Estimated by a model fitted to DFT

At the ML-r2SCAN+rVV10 level, HfSi2 (001) on a Co2Si (001) substrate shows an interfacial work of separation of 3.77 J m-2.